Properties predicted by machine learning for known or invented materials.

- Sr2Sc2Bi2Sb2O13 (P-1): ML-DFT-r2SCAN static dielectric constant 23
- β-Al0.25Ga1.75O3–β-Ga2O3 heterointerface, strained to β-Al0.25In0.25Ga1.5O3 (010): an ML model of a dielectric-dependent hybrid with spin–orbit coupling (remark: this method failed a lab check) electron barrier from the first layer into the second -0.2 eV